Surrogate-model predictions

According to ML-predicted r2SCAN+rVV10, Ta(110) on ZrSi2(001) (C49 structure) (remark: this method has passed no lab check, and failed one on pairs that react) has a work of interfacial separation per unit area of 3.74 J m⁻².

According to ML-predicted r2SCAN+rVV10, cubic ScNiSb(110)/rhombohedral RbNdSe2(10-14) has an interface separation energy of 0.81 J m⁻².

According to ML-predicted r2SCAN+rVV10, the V(110)/OsB2(110) interface (remark: this method has passed no lab check, and failed one on pairs that react) has a work of interfacial separation per unit area of 5.41 J m⁻².

According to ML-predicted r2SCAN+rVV10, hexagonal V2AlC(0001)/A-Nd2O3(0001) (remark: this method failed a lab check: work of separation) has an interface separation energy of 1.91 J m⁻².

According to ML-predicted r2SCAN+rVV10, matlockite-type CaHBr(001)/rhombohedral NaLuS2(0001) has an interface separation energy of 0.19 J m⁻².

At the ML-predicted r2SCAN+rVV10 level, rhombohedral B6As(10-11)/α-NaFeO2-type KBiS2(10-14) shows an interface separation energy of 1.06 J m⁻².

At the ML-predicted r2SCAN+rVV10 level, monoclinic NbSb2(10-1)/B1 LaBi(100) shows an interface separation energy of 0.8 J m⁻².

According to ML-predicted r2SCAN+rVV10, tetragonal BaWO4(101)/monoclinic Ag2ZnSiO4(010) has an interface separation energy of 0.84 J m⁻².

According to ML-predicted r2SCAN+rVV10, P21/m TaSe3(001) on R-3m HgIn(01-12) has an interface separation energy of 0.72 J m⁻².

At the ML-predicted r2SCAN+rVV10 level, rhombohedral KNdS2(10-11)/cubic NaCl(100) shows an interface separation energy of 0.27 J m⁻².

According to ML-predicted r2SCAN+rVV10, tetragonal W2B(001)/tetragonal ZrSiS(001) has an interface separation energy of 2.94 J m⁻².

According to ML-predicted r2SCAN+rVV10, cubic ThO2(111)/tetragonal Sr4P2O(001) has an interface separation energy of 0.7 J m⁻².

At the ML-predicted r2SCAN+rVV10 level, tetragonal Ir3Si(101)/full-Heusler Co2FeAl(111) shows an interface separation energy of 4.17 J m⁻².

At the ML-predicted r2SCAN+rVV10 level, Pm-3m TbZn(110) on F-43m BAs(110) (remark: this method failed a lab check: work of separation) shows an interface separation energy of 2.45 J m⁻².

According to ML-predicted r2SCAN+rVV10, the Li(110)/InTaO4(010) interface (remark: this method failed a lab check: a work of adhesion's change between two substrates) has a work of interfacial separation per unit area of 2.47 J m⁻².

At the ML-predicted r2SCAN+rVV10 level, rhombohedral Y2C(0001)/anti-ThCr2Si2-type La2BiO2(101) shows an interface separation energy of 1.83 J m⁻².

At the ML-predicted r2SCAN+rVV10 level, cubic ScAl3(110)/cubic Cs2TeCl6(110) (remark: this method failed a lab check: work of separation) shows an interface separation energy of 1 J m⁻².

At the ML-predicted r2SCAN+rVV10 level, D03-ordered Fe3Al(111)/cubic Laves phase LuIr2(111) shows an interface separation energy of 4.29 J m⁻².

According to ML-predicted r2SCAN+rVV10, trigonal SrMg2Bi2(10-11)/monoclinic MgWO4(010) has an interface separation energy of 0.54 J m⁻².

According to ML-predicted r2SCAN+rVV10, cubic RuAl(110)/trigonal MgCl2(0001) (remark: this method failed a lab check: work of separation) has an interface separation energy of 0.26 J m⁻².

At the ML-predicted r2SCAN+rVV10 level, β-DyH2(110)/cubic HfW2(111) shows an interface separation energy of 2.85 J m⁻².

According to ML-predicted r2SCAN+rVV10, tetragonal Ta2Ni(110)/hexagonal Ru(0001) has an interface separation energy of 5.73 J m⁻².

According to ML-predicted r2SCAN+rVV10, rhombohedral SrNiF6(11-20)/B1 MgO(100) has an interface separation energy of 1.03 J m⁻².

According to ML-predicted r2SCAN+rVV10, the Pb(001)/CaCO3(10−14) interface (remark: this method failed a lab check: a work of adhesion's change between two substrates) has a work of interfacial separation per unit area of 0.33 J m⁻².